Estimates, from a fitted model

# ML-estimated stiffness coefficient C11 [GPa]; ML-estimated bulk modulus [GPa]
Zn0.9Y0.1O, 192 136
As7 W3, 277 167
AlIn4As5, 89 62
RbZnCl3, 28.0 15.6
Cu0.99Ag0.01, 170 139
Pb2 V1, 86 54
RbCl0.85I0.15, 33.1 15.4
Er0.95Ce0.05, 78 44.6
Fe0.6Sr3.4, 21.3 14.0
tricobalt phosphide, 256 196
Ga0.1Al0.9, 114 76
TiCl0.15Br3.85 (Pa-3, no. 205), 11.9 7.2
Gd5ScO9, 236 144
YFe2.8Al9.2, 220 113
MnAg, 116 83
Co1 Ni1 W1, 380 265